Estimates from a network trained on simulations for real and hypothetical materials (not calculations).

## 1L PdS2 in contact with Zn (10-10)
ML-r2SCAN+rVV10 results
unrelaxed work of separation: 0.44 J/m²

## LaZnSiSb (Cmm2)
ML-r2SCAN+rVV10 results
formation energy: -0.66 eV/atom

## CaZnO2 (Pna21)
ML-DFT-r2SCAN results
mean lattice thermal conductivity with one isotope of each element at 300 K by the Boltzmann equation in r2SCAN: 6.7 W/(m K)

## amorphous Si79Y16Al5 oxide
an ML model of a learned potential results
density: 2.64 g/cm³